Output of a DFT surrogate for possibly hypothetical materials.

We ran ML-HSE06 hybrid DFT on monoclinic KInGeMo2W2O14 (C2/c) and found that its predicted smallest valence-to-conduction band separation at the same k-point is 2.17 eV.
We ran ML-HSE06 hybrid DFT on Li3BiZn2O6 (C2/m) and found that its predicted smallest valence-to-conduction band separation at the same k-point is 3.26 eV.